According to ML-r2SCAN+rVV10 with HSE06 band edges, P3121 GeO2(10-10) on F-43m BP(100), fit 2 has a VBO (GeO₂ − BP) of -3.6 eV. According to ML-r2SCAN+rVV10 with HSE06 band edges, an α-CaF₂ (111)/cubic CdTe (110) stack has a VBO (CaF₂ − CdTe) of -4.6 eV. At the ML-r2SCAN+rVV10 with HSE06 band edges level, a cubic CaO (100)/tetragonal Ba₃SiO₅ (001) stack shows a VBO (CaO − Ba₃SiO₅) of -1.2 eV. According to ML-r2SCAN+rVV10 with HSE06 band edges, a cubic KZnF₃ (110)/monoclinic YNbO₄ (010) stack has a VBO (KZnF₃ − YNbO₄) of -1.0 eV. According to ML-r2SCAN+rVV10 with HSE06 band edges, a cubic AlAs (110)/cubic ScNiSb (110) stack has a VBO (AlAs − ScNiSb) of -1.2 eV. At the ML-r2SCAN+rVV10 with HSE06 band edges level, a cubic CuCl (110)/K2NiF4-type Ba₂ZrS₄ (001) stack shows a VBO (CuCl − Ba₂ZrS₄) of 0.5 eV. At the ML-r2SCAN+rVV10 with HSE06 band edges level, a cubic RbBr (100)/orthorhombic CaSnO₃ (010) stack shows a VBO (RbBr − CaSnO₃) of -0.1 eV. At the ML-r2SCAN+rVV10 with HSE06 band edges level, a trigonal CaMg₂Sb₂ (101̄1)/tetragonal CuInSe₂ (110) stack, fit 2 shows a VBO (CaMg₂Sb₂ − CuInSe₂) of 0.6 eV. According to ML-r2SCAN+rVV10 with HSE06 band edges, P2/c InNbO4(110) on Pnma GdAlO3(001) (remark: 4f levels left out) has a VBO (InNbO₄ − GdAlO₃) of -0.4 eV. At the ML-r2SCAN+rVV10 with HSE06 band edges level, a hexagonal GaN (112̄0)/rhombohedral BaTiO₃ (112̄0) stack shows a VBO (GaN − BaTiO₃) of 1.8 eV. According to ML-r2SCAN+rVV10 with HSE06 band edges, a monoclinic Li₃TaO₄ (001)/tetragonal TeO₂ (101) stack has a VBO (Li₃TaO₄ − TeO₂) of -0.5 eV. According to ML-r2SCAN+rVV10 with HSE06 band edges, a monoclinic ZnSiO₃ (100)/cubic AlP (111)B stack, fit 3 has a VBO (ZnSiO₃ − AlP) of -2.9 eV.